ML-DFT (r2SCAN) gives crystalline NbC deposited on a-ZrO2 (remark: a learned potential made the glass) a unrelaxed work of separation of 1.8 J/m².
an ML model of a dielectric-dependent hybrid + SOC predicts that the Sr0.5Pb0.5Hf0.25Sn0.75O3/BaSnO3 heterojunction (substrate: NdScO3(001)) (remark: this method failed a lab check) has an electron barrier from the first layer into the second of -1.9 eV.
ML-DFT (r2SCAN) predicts that orthorhombic CuLa3C3 (Cmcm, No. 63) has a plasma frequency of 2.1 eV.
ML-hybrid DFT (HSE06) gives monoclinic K3NpO4(OH)2·H2O (P2_1/c, No. 14) an estimated band gap of 3.6 eV.
ML-DFT (r2SCAN) predicts that amorphous Ag–Ca–Se (31 at.% Ag, 12 at.% Ca and 57 at.% Se) (remark: a learned potential made the glass) has a static dielectric constant of 20.
an ML model of a dielectric-dependent hybrid + SOC gives the β-Al0.25In0.5Ga1.25O3/β-AlGaO3 heterojunction (substrate: β-Al1.5In0.5O3(010)) (remark: this method failed a lab check) an electron barrier from the first layer into the second of 1.4 eV.
ML-r2SCAN+rVV10 with HSE06 band edges predicts that Pt(111) on ZnWO4(010) (wolframite structure) has an electron barrier of 1.3 eV.
ML-r2SCAN+rVV10 predicts that bilayer TlSiI3 (remark: this method failed a lab check) has a work of separation of 0.22 J/m².
ML-r2SCAN+rVV10 gives the VSe2/1L-Bi2Te3 junction a unrelaxed work of separation of 0.3 J/m².
ML-DD-RSH-CAM gives the point defect Cr_{Cu} in tetragonal CuAlSe2 (copper aluminum diselenide) (I-42d, No. 122) (remark: further charges may be stable) a transition level above valence band (+1/0) of 1.6 eV.
ML-HSEsol predicts that monoclinic Sn2AlLiSe6 (Cc, No. 9) has a static dielectric constant of 9.
ML-r2SCAN+rVV10, quasi-harmonic to first order gives rhombohedral BiSb (bismuth antimonide) (R3m, No. 160) a mean linear thermal expansion at 300 K by r2SCAN of 11 10⁻⁶/K.